Values estimated by a neural network for known or invented materials (not first-principles results)

| crystal | space group | case | method | remark | result |
|---|---|---|---|---|---|
| tetragonal Cd2SSe | P-4m2 | native S interstitial (S_{i}), in the growth limit that most favours this defect | ML-r²SCAN+rVV10 with HSE06 band edges | further charges may be stable | formation energy with the Fermi level at midgap 1.46 eV |
| orthorhombic MgP2 (magnesium phosphide) | Pna21 | Cr dopant on a P site (Cr_{P}) | an ML model of the study of a defect (r²SCAN, against HSE06's band edges) | further charges may be stable | defect formation energy E_f (EF at midgap, most favorable chemical potentials) 3.43 eV |